Machine-learning estimates, not calculations

ML-estimated r2SCAN+rVV10 gives cubic Xe(110) grown on rhombohedral CsICl$_{2}$(01-12) a work of separation of 0.11 J/m². ML-estimated r2SCAN+rVV10 predicts that Fm-3m VN(100) on P63/mmc WSe2(0001) (remark: this method failed a lab check: work of separation) has a work of separation of 0.62 J/m². ML-estimated r2SCAN+rVV10 predicts that rutile-type IrO$_{2}$(110) grown on NaCl-type LiH(100) (remark: this method failed a lab check: work of separation) has a work of separation of 2.55 J/m². ML-estimated r2SCAN+rVV10 gives cubic CoAl(110) grown on monoclinic ZnV$_{2}$O$_{6}$(001) (remark: this method failed a lab check: work of separation) a work of separation of 1.39 J/m². ML-estimated r2SCAN+rVV10 gives P6/mmm YCo5(10-10) on R-3c GaF3(01-12) (remark: this method failed a lab check: work of separation) a work of separation of 2.05 J/m². ML-estimated r2SCAN+rVV10 gives body-centered cubic Nb(110) grown on tetragonal Y$_{2}$BiO$_{2}$(103) a work of separation of 2.2 J/m². ML-estimated r2SCAN+rVV10 predicts that rhombohedral Bi(01-15) grown on α-Ga(100) has a work of separation of 0.78 J/m². ML-estimated r2SCAN+rVV10 predicts that β-BiF$_{3}$(100) grown on cubic Ar(111) has a work of separation of 0.18 J/m². ML-estimated r2SCAN+rVV10 gives tetragonal Co$_{2}$B(101) grown on orthorhombic Sr$_{2}$Ge(001) (remark: this method failed a lab check: work of separation) a work of separation of 2.09 J/m². ML-estimated r2SCAN+rVV10 predicts that Fm-3m HfN(100) on P4/nmm PbClF(001) (remark: this method failed a lab check: work of separation) has a work of separation of 1.06 J/m². ML-estimated r2SCAN+rVV10 gives Fm-3m NiO(100) on P4/nmm SrHBr(001) a work of separation of 0.44 J/m². ML-estimated r2SCAN+rVV10 predicts that Fd-3m ZrMo2(111) on Fd-3m SrPd2(111) has a work of separation of 3.79 J/m². ML-estimated r2SCAN+rVV10 gives tetragonal NbPd$_{3}$(001) grown on rhombohedral NaScO$_{2}$(0001) (remark: this method failed a lab check: work of separation) a work of separation of 0.78 J/m². ML-estimated r2SCAN+rVV10 predicts that Cmcm Hf3AlN(010) on Pnma SrZnO2(001) (remark: this method failed a lab check: work of separation) has a work of separation of 3.27 J/m². ML-estimated r2SCAN+rVV10 gives tetragonal AlInAs$_{2}$(100) [zincblende (110)] grown on t-HfO$_{2}$(100) a work of separation of 1.09 J/m². ML-estimated r2SCAN+rVV10 gives Pnma MoGe2(100) on I4/mmm HfH2(101) a work of separation of 2.69 J/m². ML-estimated r2SCAN+rVV10 predicts that orthorhombic AlInN$_{2}$(100) [wurtzite (11-20)] grown on t-ZrO$_{2}$(100) has a work of separation of 1.93 J/m². ML-estimated r2SCAN+rVV10 predicts that Sr(111)/BeAl$_{2}$O$_{4}$(101) (remark: this method failed a lab check: a work of adhesion's change between two substrates) has a work of separation of 1.36 J/m². ML-estimated r2SCAN+rVV10 predicts that face-centered cubic Rh(100) grown on orthorhombic BaAu$_{2}$P$_{4}$(001) (remark: this method failed a lab check: work of separation) has a work of separation of 4.11 J/m². ML-estimated r2SCAN+rVV10 gives cubic Laves phase YNi$_{2}$(111) grown on trigonal MgCl$_{2}$(0001) (remark: this method failed a lab check: work of separation) a work of separation of 0.39 J/m². ML-estimated r2SCAN+rVV10 predicts that tetragonal Hf$_{3}$Te$_{2}$(001) grown on rhombohedral B$_{6}$P(01-12) (remark: this method failed a lab check: work of separation) has a work of separation of 0.58 J/m². ML-estimated r2SCAN+rVV10 gives Pm-3m ScPt3(100) on F-43m YPtSb(110) (remark: this method failed a lab check: work of separation) a work of separation of 2.97 J/m². ML-estimated r2SCAN+rVV10 gives rhombohedral RbSmSe$_{2}$(10-11) grown on orthorhombic Ca$_{2}$SiO$_{4}$(100) a work of separation of 0.81 J/m². ML-estimated r2SCAN+rVV10 gives Fm-3m ZrO2(111) on P-3m1 Tm2O2S(01-11) a work of separation of 1.21 J/m². ML-estimated r2SCAN+rVV10 predicts that AgMg(110) on N-ended Ti3AlN(111) (antiperovskite structure) (remark: this method has passed no lab check, and failed one on pairs that react) has a work of separation of 2.21 J/m². ML-estimated r2SCAN+rVV10 predicts that hexagonal GaN(10-10) grown on orthorhombic Sr$_{2}$Ge(100) has a work of separation of 1.6 J/m². ML-estimated r2SCAN+rVV10 predicts that hexagonal CuS(0001) grown on trigonal Ta$_{2}$C(01-11) has a work of separation of 3.07 J/m². ML-estimated r2SCAN+rVV10 predicts that hexagonal Zr(10-10) grown on rhombohedral RbNdO$_{2}$(10-14) (remark: this method failed a lab check: work of separation) has a work of separation of 1.28 J/m². ML-estimated r2SCAN+rVV10 gives Fm-3m CoO(100) on Pn-3m SiC2N4(100) a work of separation of 1.24 J/m². ML-estimated r2SCAN+rVV10 gives Pmmn CrSBr(001) on P-31m BaSb2O6(11-20) a work of separation of 0.22 J/m². ML-estimated r2SCAN+rVV10 gives hexagonal PdTe(10-11) grown on tetragonal NbAs(101) a work of separation of 1.94 J/m². ML-estimated r2SCAN+rVV10 gives full-Heusler Co$_{2}$FeAl(111) grown on hexagonal PbI$_{2}$(0001) (remark: this method failed a lab check: work of separation) a work of separation of 1.05 J/m².